All results below come from a machine-learned surrogate that estimates what the named method would give; none is a calculation or measurement. Some random noise has been added.

Next is Ag(111)/α-cristobalite-type SiO₂(101) with hydrogen at a dose of 4.9e14 cm^-2 between film and substrate (remark: not checked against measurements), where ML-estimated r2SCAN puts the relaxed work of separation (impurity left on the energetically preferred surface) at 0.0 J m⁻².
When an In_Ge-Mg_Ge pair in α-germanium is treated with ML-estimated HSE06, the binding energy (positive if they attract) (between neutral defects) is 0.2 eV.
Next is the hydrogen interstitial at the plane of contact between Pd and SiGe(110) (remark: an idealized interface), where ML-estimated r2SCAN puts the interface segregation energy at -0.9 eV.
If ML-estimated HSE06 is used for an O–Br defect pair (ON–BrN) in hexagonal boron nitride, the resulting binding energy (positive if they attract) (between neutral defects) is 2.5 eV.
At the ML-estimated HSE06 level, the overall cluster binding energy (all species neutral, positive when more stable than the fully separated parts) for the vacancy-dopant cluster SnZn3V in Si is 6.58 eV.
The value we adopt for the ML-estimated HSE06 pairing energy (neutral pair from neutral constituents, isolated defects minus complex) of the V_{O}–Nb_{Y} pair in cubic Y2O3 (Ia-3) is 0.4 eV.
The short answer is that the ML-estimated HSE06 binding energy (positive if they attract) (between neutral defects) for F on Ge's site next to interstitial vanadium in zinc-blende SiGe (F-43m, an ordered alloy) is about 2.44 eV.
Question: For the Mo-Bi pair (Mo_i–Bi_Si) in Si, what is the association energy (neutral defects, positive if bound) in ML-estimated HSE06? Answer: about 0.5 eV.
